Machine-learning estimates, not calculations

wurtzite AlN [P63mc], Y on Al's site next to interstitial Cr by ML-estimated HSE => E_bind for Y_Al⁰ + Cr_i²⁺ → (Y_Al-Cr_i)²⁺ (positive means attraction) 0.36 eV
gallium mononitride, O hopping between interstitial positions, 2- charge state by ML-estimated r²SCAN => migration barrier 1.62 eV
ZnSe [F-43m], S migration by the vacancy mechanism, zinc-blende, on Se's site, paired with a vacancy of Se, charge 0 by surrogate r²SCAN => migration barrier 2.22 eV
elemental silicon, (Ni_i–S_Si) defect complex by estimated HSE (remark: shallow levels aren't counted) => (1+/0) donor level below the conduction band 0.46 eV
indium monophosphide, (C_In–Al_In) defect complex by ML-predicted HSE => E_bind for Al_In⁰ + C_In¹⁻ → (Al_In-C_In)¹⁻ (positive means attraction) 0.04 eV
rutile germanium(IV) oxide, (F_i–Mg_Ge) defect complex by ML-HSE (remark: shallow levels aren't counted) => (1-/2-) double acceptor level above the valence band 1.65 eV
HfZrO4 [Pc], Al on Hf's site next to Te on O's site, an ordered alloy by ML-HSE => E_bind for Al_Hf¹⁻ + Te_O⁶⁺ → (Al_Hf-Te_O)⁵⁺ (positive means attraction) 3.57 eV
monoclinic hafnium(IV) oxide, (B_Hf–Al_Hf) defect complex by ML-HSE => E_bind for Al_Hf¹⁻ + B_Hf¹⁻ → (Al_Hf-B_Hf)²⁻ (positive means attraction) 0.32 eV
rutile tin(IV) oxide [P42/mnm], (Ni_Sn–Ga_Sn) defect complex by surrogate HSE => E_bind for EF at midgap (positive means attraction) 0.15 eV
zinc-blende ZnS [F-43m], (Hf_Zn–Fe_Zn) defect complex by ML-HSE => E_bind for neutral defects (positive means attraction) 0.33 eV
2H-moly disulfide [P63/mmc], (Sn_Mo–C_S) defect complex by ML-HSE => E_bind for C_S¹⁻ + Sn_Mo¹⁻ → (C_S-Sn_Mo)²⁻ (positive means attraction) 0.43 eV
c-BN, In on B's site next to Zn on B's site by ML-HSE (remark: shallow levels aren't counted) => (1+/0) donor level below the conduction band 5.42 eV